Output of a DFT surrogate (not calculations):

Crystal & Space group & Case & Theory & Remark & (-1/0) charge transition level above the VBM [eV] \\
\hline
MnFeHfN3 & Pmn21 & Fe on Mn's site & ML-HSE06 & further charges may be stable & 1.6 \\
Bi₂Mg₄O₉ & #165 & hydrogen interstitial & ML-DD-RSH-CAM & further charges may be stable & 4.0 \\
silver chromium disulfide (AgCrS₂) & #186 & missing sulfur atom & ML-r2SCAN+rVV10 with HSE06 band edges & further charges may be stable & 1.6 \\
Br₃Ga₆H₃O₁₁Sr₃ & #5 & missing bromine atom & ML-DD-RSH-CAM & further charges may be stable & 5.1 \\
Cs2Ba3NaTlBi4 & Ibam & Bi vacancy & ML-DD-RSH-CAM & further charges may be stable & 1.0 \\
As₂CuSe & #61 & chlorine atom occupying a selenium lattice site & ML-DD-RSH-CAM & further charges may be stable & 0.6 \\
As₃Ga₂Na₂ & #14 & missing gallium atom & ML-r2SCAN with HSE06 band edges & further charges may be stable & 0.3 \\
Lu2WO6 & P212121 & Ta on W's site & ML-r2SCAN with HSE06 band edges & further charges may be stable & 1.2 \\
Zn2Si2AsP3 & C2 & Ni on Si's site & ML-HSE06 & further charges may be stable & 0.5 \\
CdHgMg₂Se₄ & #121 & lithium atom occupying a mercury lattice site & ML-r2SCAN+rVV10 with HSE06 band edges & further charges may be stable & 0.4 \\
Nb2Te9 & P-1 & Sb on Te's site & ML-r2SCAN+rVV10 with HSE06 band edges & further charges may be stable & 0.3 \\
CdGaSe₃Zn & #8 & antisite cadmium on the zinc sublattice & ML-DD-RSH-CAM & further charges may be stable & 2.1 \\